Estimated by a model fitted to DFT

ZnO (P63mc), Mn_i, q = +4, wurtzite by surrogate r2SCAN -> kinetic barrier to long-range diffusion 1.33 eV
orthorhombic Si2N2O, As_Si-Cr_i complex by ML-estimated HSE06 (remark: shallow levels aren't counted) -> transition level below conduction band (+2/+1) 4.47 eV
zinc-blende GaP, Te occupying one P site with the Ti-on-Ga substitution as its nearest neighbour by ML-HSE06 -> stabilization energy of the pair in Te_P(+1) + Ti_Ga(-1) → Te_P–Ti_Ga(0) 0.83 eV
MgO (Fm-3m), Se_O-V_O pair carrying total charge -2, rock-salt by ML-estimated HSE06 -> migration barrier 5.21 eV
zinc-blende SiGe, nearest-neighbour pair of C at an interstitial site and Fe at a site normally held by Si, an ordered alloy by ML-predicted HSE06 (remark: shallow levels aren't counted) -> E_C − ε(+1/0) 1.07 eV
zinc-blende GaAs, nearest-neighbor pair of a Li_i interstitial and Si on the Ga site by estimated HSE06 -> stabilization energy of the pair in Si_Ga(+1) + Li_i(+1) + 2 e⁻ → Si_Ga–Li_i(0) -0.13 eV
fluorite CaF2, Cr(i) with charge +2 by ML-estimated r2SCAN -> migration enthalpy 1.81 eV
TiO2, mobile interstitial Ru in the 0 charge state, rutile by ML-predicted r2SCAN -> migration enthalpy 1.29 eV
monoclinic ZrO2 (P21/c), interstitial N next to interstitial N by ML-HSE06 -> binding energy at E_F = the host's own trapped hole's level -1.15 eV
hexagonal La2O3, Mo at a La site next to a Re atom occupying a La site by surrogate HSE06 -> binding energy when E_F lies at the conduction band's bottom -0.13 eV
c-In2O3, gallium on the indium site next to a missing indium atom by ML-HSE06 -> binding energy (positive if they attract) (Ga_In(0) + v_In(0) → Ga_In–v_In(0)) 0.35 eV
α-Al2O3 (R-3c), Y on Al's site next to interstitial Li by ML-HSE06 -> binding energy at E_F = the conduction band's bottom 0.96 eV
rhombohedral LaAlO3, Mg-on-Al substitution as a nearest neighbour of substitutional Ge on the La site by ML-predicted HSE06 -> complex binding energy, Ge_La(+1) + Mg_Al(0) → Ge_La–Mg_Al(+1) 0.62 eV
BeO (P63mc), vacancy-mediated arsenic diffusion, wurtzite, on O's site, paired with a vacancy of O, charge -1 by surrogate HSE06 -> migration barrier 5.13 eV
diamond-cubic Ge (Fd-3m), substitutional Ga on the Ge sublattice next to K substituting for Ge by ML-predicted HSE06 -> binding energy at E_F = the conduction band's bottom 0.07 eV
bulk 2H-MoS2, nitrogen interstitial beside calcium replacing a molybdenum atom by estimated HSE06 -> binding energy of the neutral pair 1.74 eV